Surrogate-model predictions for known or invented materials (not first-principles results).

At the ML-r²SCAN level, YMnSi3Ni2P4 (Cmc21) shows an interband ε2 (0.75 eV) of 20.0.
At the ML-r²SCAN level, ScSiBi (I4/mmm) shows an interband ε2 (0.75 eV) of 32.8.
At the ML-r²SCAN level, BaCaIr4 (Immm) shows an interband ε2 (0.75 eV) of 33.5.
At the ML-r²SCAN level, Y4MgAg2Zn (R-3m) shows an interband ε2 (0.75 eV) of 30.1.
At the ML-r²SCAN level, Zr5N6 (Cmcm) shows an interband ε2 (0.75 eV) of 16.4.
At the ML-r²SCAN level, YZrAs2 (R-3m) shows an interband ε2 (0.75 eV) of 8.9.
According to ML-r²SCAN, CeSi4Ni12Pt6 (Pmc21) has an interband ε2 (0.75 eV) of 64.
According to ML-r²SCAN, Ca6C2PS3 (C2/m) has an interband ε2 (0.75 eV) of 2.35.
At the ML-r²SCAN level, Ti3MoZn2C2 (P3m1) shows an interband ε2 (0.75 eV) of 44.5.
According to ML-r²SCAN, Ni2Pd3Al (Cmmm) has an interband ε2 (0.75 eV) of 57.
According to ML-r²SCAN, ScPtGe2 (P6/mmm) has an interband ε2 (0.75 eV) of 26.1.
According to ML-r²SCAN, SrPd2InNb (P21/m) has an interband ε2 (0.75 eV) of 38.1.
According to ML-r²SCAN, Nb6AgZn5 (Immm) has an interband ε2 (0.75 eV) of 45.6.
At the ML-r2SCAN+rVV10 level, SrCaNi3 (P3m1) shows an interband ε2 (0.75 eV) of 41.5.
According to ML-r²SCAN, Ba3Fe4Ge4 (Immm) has an interband ε2 (0.75 eV) of 23.0.
At the ML-r²SCAN level, Sr6Cu3TeC3Se2 (P4mm) shows an interband ε2 (0.75 eV) of 5.9.
According to ML-r²SCAN, Zr2W3Os (R-3m) has an interband ε2 (0.75 eV) of 47.5.
At the ML-r²SCAN level, BaFeZnSi2 (I-4m2) shows an interband ε2 (0.75 eV) of 25.9.
At the ML-r²SCAN level, LiSrAl3 (I-4m2) shows an interband ε2 (0.75 eV) of 17.9.
At the ML-r²SCAN level, PdTa2Zn8 (Immm) shows an interband ε2 (0.75 eV) of 42.3.
According to ML-r²SCAN, ScPdAg6 (C2/m) has an interband ε2 (0.75 eV) of 42.3.
According to ML-r²SCAN, Ti12RhMg3 (Pmmm) has an interband ε2 (0.75 eV) of 60.
At the ML-r²SCAN level, Sr2Mn16Pt7Rh (P4mm) shows an interband ε2 (0.75 eV) of 32.5.
At the ML-r²SCAN level, Ca2Al3Ag (R-3m) shows an interband ε2 (0.75 eV) of 43.2.
At the ML-r²SCAN level, CaScNi4Au2 (P-6m2) shows an interband ε2 (0.75 eV) of 47.1.
According to ML-r²SCAN, Ca2Ni4CuSn3 (P-4m2) has an interband ε2 (0.75 eV) of 39.4.
According to ML-r²SCAN, IrPt4Cu3 (I4/mmm) has an interband ε2 (0.75 eV) of 100.
At the ML-r²SCAN level, Zr2Fe3Ir3 (Imm2) shows an interband ε2 (0.75 eV) of 50.2.
At the ML-r²SCAN level, La3Ni8Ga (R3m) shows an interband ε2 (0.75 eV) of 50.9.
According to ML-r²SCAN, HfZr5N3 (Cmmm) has an interband ε2 (0.75 eV) of 27.7.
According to ML-r²SCAN, SrCa7Mg4Ag3 (P422) has an interband ε2 (0.75 eV) of 39.7.
At the ML-r2SCAN+rVV10 level, YScIn17Te22 (P2/m) shows an interband ε2 (0.75 eV) of 6.7.